Surrogate-model predictions

beta-Ga2O3 (C2/m), Fe on Ga's site next to P on O's site; ML-HSE06 hybrid DFT (remark: shallow levels aren't counted); transition level below conduction band (+3/+1) 2.37 eV
α-quartz SiO2, lithium–copper defect pair (Li(Si)–Cu(i)); estimated HSE06 hybrid DFT (remark: shallow levels aren't counted); transition level below conduction band (-1/-2) 3.41 eV